Estimated by a model fitted to DFT

At the ML-r2SCAN+rVV10 level, a Rb2PtS2(011)/hexagonal GaN(10-10) stack shows a work per unit area to separate the interface into two free surfaces of 0.6 J/m2.

According to ML-r2SCAN+rVV10, a tetragonal YSi2(103)/Ti2GaC(0001) stack has a work per unit area to separate the interface into two free surfaces of 3.7 J/m2.